# Estimates from a network trained on simulations (not simulated directly)

We ran ML-r²SCAN on Ir2MgO6 (P-31m) and found that its density of states at the Fermi energy including spin-orbit interaction is 0.31 per eV per atom.
When Ag3NbSSe3 (R3m) is calculated with ML-r²SCAN+rVV10 and r²SCAN, the highest electromechanical coupling constant K² (thickness mode) is 0.4 %.
When CuGa5TiV2 (P2_1/m) is calculated with ML-r²SCAN, the Young modulus is 184 GPa.
We ran ML-r²SCAN on C3TiW2 (R-3m) and found that its ε_2^inter(1 eV) is 36.
When K2Sn2Si2O7 (P-3m1) is calculated with ML-r²SCAN shifted to the HSE06 gap, the optical anisotropy Δn in the long-wavelength limit is 0.11.
We ran ML-r²SCAN on PtSbSi (Pbca) and found that its density is 10 g/cm3.
We ran ML-r²SCAN on an AgS8Zr4(10-14) slab (R-3m) and found that its isotropic surface stress f (tensile positive) is 0.2 N/m.
We ran ML-r²SCAN on B2Ir3Zn (C2/m) (remark: probably metallic, and in good metals electrons carry most of the heat) and found that its κ_L,min is 1.1 W m-1 K-1.
When CrPt6Sb (P4/mmm) is calculated with ML-r²SCAN, the largest sphere-integrated spin magnetisation is 3.3 Bohr magnetons.
When a Ba3Bi4O9(10-11) slab (R3) is calculated with ML-r²SCAN, the position of filled surface states above the valence band edge is 0.18 eV.
When CaTm2Ga2Fe2Pt2Rh8 (P4/mcc) is calculated with ML-r²SCAN, the Poisson's ratio (μ) is 0.32.
We ran ML-r²SCAN+rVV10 on P42/mnm TaO2(100) on P63/mmc Mg(10-10) and found that its work function of the film minus that of the substrate is 1.0 eV.
We ran ML-r²SCAN on GdAuZn (P-62m) and found that its Young modulus is 78 GPa.
When Cu2Pd5RhZn3 (I-4m2) is calculated with ML-r²SCAN, the elastic stiffness C44 is 90 GPa.
When the neutral V_Co defect in Co3Cu (Fm-3m) (cobalt-rich environment) is calculated with ML-r²SCAN, the unrelaxed defect formation energy is 1.5 eV.
When BiBr2NdO2 (P4mm) is calculated with ML-r²SCAN, the infrared intensity sum is 4405 km/mol.
When BaCsF7Zr (Cmcm) is calculated with ML-r²SCAN shifted to the HSE06 gap, the Abbe number is 86.
When C32H28CuN4O8 (P-1) is calculated with ML-r²SCAN+rVV10, the elastic stiffness C12 is 11 GPa.
We ran ML-r²SCAN with HSE06 band edges on the Pd2As/diamond(111) interface (remark: this method failed a lab check) and found that its p-SBH is 1.2 eV.
We ran ML-r²SCAN+rVV10 on Ag7BiP5 (Cmcm) and found that its density of states at the Fermi energy is 0.25 per eV per atom.
We ran ML-r²SCAN on Co3K3Ni3Sc12Se16 (C222) and found that its ⟨ω_ph⟩ is 165 1/cm.
We ran ML-r²SCAN with HSE06 band edges on N on S's site in Li2S (Pnma) (in the growth that favours it most) (remark: further charges may be stable) and found that its ΔE_f(q = +2) with the Fermi energy at the VBM is 0.6 eV.
We ran ML-r²SCAN on Cu2In2LaSi4Sr2 (Immm) and found that its C_abs/V of a small sphere in water (400–700 nm) is 13 μm²/μm³.
We ran ML-r²SCAN+rVV10 on Sc3InSe6 (Fdd2) and found that its A_U is 0.24.
We ran ML-r²SCAN on O12PbRe2W2 (Fmmm) and found that its dip reflectance is 14 %.
When CaN8Re4Sr3 (Pmmm) is calculated with ML-r²SCAN, the energy gain of the FM state over the most stable alternative spin configuration is -22 meV per magnetic atom.
We ran ML-r²SCAN on Ag2Ir6Mg6PPd3 (P6_3/mmc) and found that its ε_2^inter(1 eV) is 41.
We ran ML-r²SCAN on Ba2LaAlO6 (C2/m) and found that its A_U is 1.2.
We ran ML-r²SCAN on Cs3CuF6 (R-3m) and found that its in-plane (ab) hole effective mass is 29 m₀.
When Ba3CaNi2O12W2 (P1) is calculated with ML-r²SCAN+U and HSE06, the maximum e_31,f is 0.28 C/m².
When As2S2Te (P2_1/c) is calculated with ML-r²SCAN+rVV10 shifted to the HSE06 gap, the n at 589 nm is 3.9.
We ran ML-r²SCAN on CoLa4Ru3Si4 (P-4m2) and found that its Pugh's ductility index (B/G) is 1.6.